## Aurivillius-phase Bi2O9PbTa2 (space group Cmc21, #36)
ML-r²SCAN results
max. piezo charge constant d (shear mode): 116 pC/N

## Pu2C3-type Y2C3(110) on top of hexagonal BaNiO3(10-10)
ML-r2SCAN+rVV10 results
interface dipole: 0.08 eV

## C12H24Sr2CoN6O24 (space group P-1, #2)
ML-r2SCAN+U+rVV10 shifted to the HSE06 gap results
long-wavelength birefringence: 0.28

## As2O8Sr3 (space group P4332, #212)
ML-r2SCAN+U results
predicted E_g^dir: 4.66 eV

## CoF3Na (space group Pnma, #62)
ML-r²SCAN results
energy difference between the first and second conduction bands: 0.04 eV

## ScRh3N (space group Pm-3m)
ML-r²SCAN results
reflectance at 633 nm: 50.3 %

## Se7Tb5 (space group C2/m, #12)
ML-r²SCAN results
unscreened Drude ħω_p: 2.12 eV

## Cu2GeSSe2 (space group Cmc21, #36)
ML-r²SCAN results
polaron mass for electrons: 0.092 m_0

## Mn5ScV4 (space group I4mm, #107)
ML-r²SCAN results
volume: 14.5 Å^3/atom

## C4Nb3Ru (space group Immm, #71)
ML-r²SCAN results
smallest principal plasma frequency: 3.33 eV

## AlF3(01−12) covered by Sn(100)
ML-r2SCAN+rVV10 results
remark: this method failed a lab check
work of adhesion (limited to the metal's work of cohesion): 0.249 J/m²

## AlLa3Sn (space group C2/m, #12)
ML-r²SCAN results
Im ε_inter at ħω = 3 eV: 10.9

## NbS4Tc (space group Pm, #6)
ML-r2SCAN+rVV10 results
vibrational free energy F_vib at T = 298 K: 22 meV/atom

## CsGeNaS2Se (space group C2/m, #12)
ML-r2SCAN + spin-orbit coupling results
valence-band spin-splitting constant: 0.0000 eV Å

## BiCoO6Te (space group P-31c, #163), at 300 K
ML-r2SCAN+U results
thermal-conductivity-weighted median phonon lifetime: 11.4 ps

## Ba2MgP2 (space group Cmc21, #36)
ML-r2SCAN+rVV10 and r2SCAN results
thin-film piezo coefficient e31f (max.): 0.53 C/m2